At the ML-r²SCAN, from the Fermi surface level, intermetallic La2Fe9Sn (space group Cm, monoclinic) shows an average plasma frequency of 2.28 eV.
At the ML-r2SCAN meta-GGA level, intermetallic MnFeAl2 (space group F222, orthorhombic) shows a free-carrier plasma frequency of 2.37 eV.
At the ML-r2SCAN meta-GGA level, intermetallic AgRh5Zn2 (space group Im-3, cubic) shows a free-carrier plasma frequency of 4.10 eV.
According to ML-r2SCAN meta-GGA, Au8P2Si (space group C2/m, monoclinic) has a free-carrier plasma frequency of 4.21 eV.
According to ML-r2SCAN meta-GGA, intermetallic ZrTi7V20 (space group P-3m1, trigonal) has a free-carrier plasma frequency of 2.10 eV.
At the ML-r²SCAN+rVV10 level, Al5Bi2Te (aluminum bismuth telluride) (space group Cm, monoclinic) shows a free-carrier plasma frequency of 4.62 eV.
At the ML-r2SCAN meta-GGA level, intermetallic YbPdIn4 (space group Cmcm, orthorhombic) shows a free-carrier plasma frequency of 4.37 eV.
At the ML-r2SCAN meta-GGA level, Mn5Si (manganese silicide) (space group Amm2, orthorhombic) shows a free-carrier plasma frequency of 2.98 eV.
According to ML-r2SCAN meta-GGA, intermetallic AgGaZn6 (space group P4/mmm, tetragonal) has a free-carrier plasma frequency of 8.94 eV.
According to ML-r2SCAN meta-GGA, La4Y12InGa3Ag12 (space group I-43m, cubic) has a free-carrier plasma frequency of 1.77 eV.
At the ML-r2SCAN meta-GGA level, Pd5SnAl4 (space group P4/mmm) shows a free-carrier plasma frequency of 6.91 eV.
According to ML-r2SCAN meta-GGA, intermetallic NiRh2Zn8 (space group Immm, orthorhombic) has a free-carrier plasma frequency of 5.00 eV.